Surrogate-model predictions

surrogate r²SCAN+rVV10 predicts that the fcc Pb(110)/antifluorite Ir2P(100) interface has a work of separation (WoS) of 2.98 J m⁻². surrogate r²SCAN+rVV10 gives the interface between TiN(001) and K-ended KMgF3(001) (remark: this method failed a lab check: a work of adhesion's change between two substrates) an interfacial cleavage energy of 0.35 J m⁻². surrogate r²SCAN+rVV10 gives the orthorhombic TiGe2(010)/cubic ErSb(100) interface a work of separation (WoS) of 1.21 J m⁻². surrogate r²SCAN+rVV10 gives the fcc Al(111)/tetragonal PbClF(001) interface (remark: this method failed a lab check: work of separation) a work of separation (WoS) of 0.29 J m⁻². surrogate r²SCAN+rVV10 gives the interface between La(001) and Ti-ended Ti5Si3(0001) (remark: this method has passed no lab check, and failed one on pairs that react) an interfacial cleavage energy of 2.49 J m⁻². surrogate r²SCAN+rVV10 predicts that the tetragonal GeO2(110)/2H-AgAlO2(10-10) interface has a work of separation (WoS) of 0.49 J m⁻². surrogate r²SCAN+rVV10 gives the rhombohedral RbTmS2(10-14)/rhombohedral RbYS2(10-14) interface a work of separation (WoS) of 1.05 J m⁻². surrogate r²SCAN+rVV10 predicts that the monoclinic YNbO4(010)/rock-salt CdO(100) interface has a work of separation (WoS) of 0.68 J m⁻². surrogate r²SCAN+rVV10 predicts that the trigonal SiTe2(01-11)/orthorhombic CaAg(010) interface has a work of separation (WoS) of 1.71 J m⁻². surrogate r²SCAN+rVV10 gives Fm-3m Pb(100) on Cmcm Pd3S(001) a work of separation (WoS) of 2.3 J m⁻². surrogate r²SCAN+rVV10 gives the C15 HfMo2(110)/hexagonal NdGa2(0001) interface a work of separation (WoS) of 3.71 J m⁻². surrogate r²SCAN+rVV10 gives the rock-salt TbTe(100)/cubic Ca3BiN(100) interface (remark: this method failed a lab check: work of separation) a work of separation (WoS) of 0.89 J m⁻². surrogate r²SCAN+rVV10 predicts that the cubic C(100)/cubic Cs2SnCl6(100) interface has a work of separation (WoS) of 0.19 J m⁻². surrogate r²SCAN+rVV10 predicts that the rhombohedral Ni3Se2(11-20)/tetragonal MgF2(101) interface (remark: this method failed a lab check: work of separation) has a work of separation (WoS) of 0.59 J m⁻². surrogate r²SCAN+rVV10 predicts that P63/mmc Cd(0001) on F-43m CuI(110) (remark: this method failed a lab check: work of separation) has a work of separation (WoS) of 0.42 J m⁻². surrogate r²SCAN+rVV10 gives the orthorhombic Cs2P3(001)/rhombohedral Ga2O3(10-11) interface a work of separation (WoS) of 0.66 J m⁻². surrogate r²SCAN+rVV10 gives Pm-3m YbHg(110) on P-62m Pd2Ge(10-10) a work of separation (WoS) of 2.73 J m⁻². surrogate r²SCAN+rVV10 gives the hexagonal Pm(0001)/monoclinic Cu2SiS3(010) interface (remark: this method failed a lab check: work of separation) a work of separation (WoS) of 2.26 J m⁻². surrogate r²SCAN+rVV10 predicts that the hexagonal NiSb(10-10)/chalcopyrite CuBS2(101) interface (remark: this method failed a lab check: work of separation) has a work of separation (WoS) of 1.08 J m⁻². surrogate r²SCAN+rVV10 gives P-421c Pd4Se(001) on C2/c Y2MoO6(010) (remark: this method failed a lab check: work of separation) a work of separation (WoS) of 1.41 J m⁻². surrogate r²SCAN+rVV10 predicts that the orthorhombic Fe3C(010)/cubic ScAl3(111) interface has a work of separation (WoS) of 3.48 J m⁻². surrogate r²SCAN+rVV10 predicts that Pm-3m Ba3SnO(110) on Fm-3m PbSe(111) (remark: this method failed a lab check: work of separation) has a work of separation (WoS) of 1.24 J m⁻². surrogate r²SCAN+rVV10 gives the cubic MgAg(110)/hexagonal TaSi2(10-11) interface a work of separation (WoS) of 2.2 J m⁻². surrogate r²SCAN+rVV10 gives the fcc Al(110)/trigonal IrGe4(0001) interface a work of separation (WoS) of 2.14 J m⁻².